Machine-learning estimates, not calculations

a tetragonal Mo3B2 (100)/bcc Na (100) junction was studied in ML-r2SCAN+rVV10, where its work of separation equals 1.6 J/m².
a rhombohedral RbSmO2 (0001)/rhombohedral Ca2PI (0001) junction was studied in ML-r2SCAN+rVV10, where its work of separation equals 0.17 J/m².
Fm-3m Ir2P(100) on R-3m NaYS2(0001) was studied in ML-r2SCAN+rVV10 (remark: this method failed a lab check: work of separation), where its work of separation equals 0.54 J/m².
an orthorhombic PtSi (011)/rhombohedral Al4C3 (0001) junction was studied in ML-r2SCAN+rVV10 (remark: this method failed a lab check: work of separation), where its work of separation equals 1.84 J/m².
a NaCl-type NdSb (100)/cubic HfPdSn (100) junction was studied in ML-r2SCAN+rVV10 (remark: this method failed a lab check: work of separation), where its work of separation equals 2 J/m².
an orthorhombic Y3Ge5 (001)/cubic BaNbO3 (100) junction was studied in ML-r2SCAN+rVV10, where its work of separation equals 1.86 J/m².
a rhombohedral CaMgC2O6 (10-14)/tetragonal CuBSe2 (110) junction was studied in ML-r2SCAN+rVV10, where its work of separation equals 0.4 J/m².
Within ML-r2SCAN+rVV10, a trigonal Ti2O (0001)/CaCu5-type ThIr5 (11-21) junction is found to have a work of separation of 5.8 J/m².